Estimated by a model fitted to DFT

Task: estimate the ML-estimated HSE06 result for O on Si's site next to interstitial Li in diamond cubic Si (space group Fd-3m).
Answer: complex binding energy for neutral defects (positive means attraction) 1.4 eV

Q: What does ML-predicted HSE06 give for a complex of Lu on the Hf site and Mg on the Hf site in monoclinic HfO2 (space group P21/c)?
A: The complex binding energy for Lu_Hf′ + Mg_Hf′′ -> (Lu_Hf-Mg_Hf)′′′ (positive means attraction) is -0.33 eV.